Machine-learning estimates, not calculations

surrogate DFT-HSE06 predicts that a defect pair of Se at the Ge position and P at the Ge position in zinc-blende SiGe (F-43m) (ordered alloy structure) has a binding energy E$_b$ (energy cost of separating the pair) for $\mathrm{P_{Ge}}^{•}$ + $\mathrm{Se_{Ge}}^{×}$ + e⁻ -> ($\mathrm{P_{Ge}}$-$\mathrm{Se_{Ge}}$)$^{×}$ of 0.37 eV.
surrogate DFT-HSE06 gives the Ru–vacancy pair moving on the C sublattice in 3C-SiC (-2 charge state) a migration barrier of 4.69 eV.
ML-DFT-HSE06 gives a defect pair of N in an interstitial position and Cu in an interstitial position in m-HfO$_2$ a binding energy E$_b$ (energy cost of separating the pair) for n-type limit, E$_F$ = E$_c$ of 0.13 eV.
estimated DFT-HSE06 gives a defect pair of As at the Ga position and Al at the Ga position in monoclinic Ga$_2$O$_3$ a binding energy E$_b$ (energy cost of separating the pair) for $\mathrm{Al_{Ga}}^{×}$ + $\mathrm{As_{Ga}}^{••}$ -> ($\mathrm{Al_{Ga}}$-$\mathrm{As_{Ga}}$)$^{••}$ of 0.01 eV.
ML-estimated DFT-HSE06 predicts that a defect pair of W at the Zr position and Ge at the Hf position in HfZrO$_4$ (Pc) (ordered alloy structure) (remark: shallow levels aren't counted) has a trap level E$_t$ − E$_v$ (2+/+) of 3.3 eV.
surrogate DFT-r2SCAN gives diffusion of interstitial Al in α-quartz GeO$_2$ (-1 charge state) a migration barrier of 1.93 eV.
estimated DFT-HSE06 gives a defect pair of Re at the Al position and As at the O position in alpha-Al$_2$O$_3$ (R-3c) (remark: shallow levels aren't counted) a trap level E$_t$ − E$_v$ (+/0) of 3.8 eV.
ML-predicted DFT-r2SCAN gives the Cl–vacancy pair moving on the O sublattice in bixbyite Sc$_2$O$_3$ (+3 charge state) a migration barrier of 1.83 eV.